formula; symmetry; system; functional; remark; result
In0.25Al0.1875Ga0.5625As/In0.125Ga0.875As0.75P0.25 interface on InP(001); -; -; ML-HSE06 + SOC; this method failed a lab check; valence band offset (In0.25Al0.1875Ga0.5625As relative to In0.125Ga0.875As0.75P0.25) -0.11 eV
RuCoY4; C2/c, monoclinic; -; ML-DFT (r2SCAN); -; B_0 58 GPa
Hg8Ta6Sr4O27; P2_1/c, monoclinic; -; ML-DFT (r2SCAN); without LO-TO splitting; highest optical phonon frequency at Γ 839 cm⁻¹
Ca15Zr2Ti3O25; P31c; -; ML-DFT (r2SCAN); -; effective mass of electrons 4.0 m_0
Na3Ca2AcO6; Fddd; -; ML-DFT (r2SCAN); -; ε(0) 15.1
Ag2Nb2NaSbS7; P1, triclinic; -; ML-rev-vdW-DF2; -; predicted energy band gap 0.25 eV
NaI(110)/PbZrO3(100) interface; -; -; ML-r²SCAN+rVV10 with HSE06 band edges; -; valence band offset (NaI relative to PbZrO3) -0.37 eV
Sn2Zn3Sr; C2/m, monoclinic; -; ML-DFT (r2SCAN); -; predicted energy band gap 0.00 eV
Cu(111) coating on α-cristobalite-structured SiO2(001); -; -; ML-r²SCAN+rVV10; this method failed a lab check; interfacial work of separation 1.62 J/m^2
HfNi2Ga on a Si(110) substrate, with Sb segregation; -; -; ML-DFT (r2SCAN); -; energy per unit interface area 0.51 J/m^2
InBiTe3; P2_1/m, monoclinic; Mg_In, at the chemical potential limit most favorable to the defect; ML-r²SCAN+rVV10 with HSE06 band edges; further charges may be stable; defect formation energy E^f for a mid-gap Fermi level 0.33 eV
amorphous DyTaO4/monolayer MoTe2 interface; -; -; ML-r²SCAN with hybrid band edges; "a learned potential made the glass; this method failed a lab check; 4f levels left out"; conduction band offset (DyTaO4 relative to MoTe2) 1.66 eV
amorphous Y37Sb33Sr30 oxynitride with 21% N; -; -; ML-DFT (r2SCAN); a learned potential made the glass; formation energy E_f -2.44 eV/atom
Sr4CsS3; C2/m; -; ML-DFT (r2SCAN); -; room-temperature resistivity 46.1 micro-ohm cm
In0.5625Al0.4375Sb/Hg0.5Mg0.5Te on GaAs0.3125Sb0.6875(001); -; -; ML-HSE06 + SOC; this method failed a lab check; valence band offset (In0.5625Al0.4375Sb relative to Hg0.5Mg0.5Te) 0.60 eV
Li(110) coating on PbF2(111); -; -; ML-r²SCAN+rVV10 with HSE06 band edges; -; n-type Schottky barrier 1.33 eV
LaZn5 on a 3C-SiC(001) substrate; -; -; ML-r²SCAN with HSE06 band edges; this method failed a lab check; n-type Schottky barrier 0.46 eV
CuMnAs(110)/rhombohedral Al2O3(0001) contact; -; -; ML-r²SCAN+rVV10 with HSE06 band edges; this method failed a lab check; n-type Schottky barrier 4.48 eV
B16Fe69V15 glass; -; -; ML-DFT (r2SCAN); a learned potential made the glass; mass per unit volume 7.23 g/cm³
Al2CaBaSi2N6; P312, trigonal; -; ML-hybrid DFT (HSE06); -; high-frequency dielectric constant 4.53
Ni7ZnMg24O32; P2_1/m, monoclinic; -; ML-r²SCAN+U; -; B_0 177 GPa
InAlP (56.25% In)/InGaAs (50% In) interface on Al0.375Ga0.625As(001); -; -; ML-HSE06 + SOC; this method failed a lab check; conduction band offset (In0.5Ga0.5As relative to In0.5625Al0.4375P) -0.57 eV
HgLiCsO2; P2_1/c, monoclinic; -; ML-DFT (r2SCAN); -; B_0 29.7 GPa
Ba2Ag2In3; Cmcm; -; ML-r²SCAN+rVV10; -; B_0 41.4 GPa